compound & functional & remark & elastic modulus [GPa] \\
\hline
amorphous Zn0.44Ca0.43Ti0.13O1.13 & ML-r2SCAN+rVV10 & a learned potential made the glass & 82 \\
amorphous Zr0.55Ta0.45O2.225 & ML-r2SCAN+rVV10 & a learned potential made the glass & 117 \\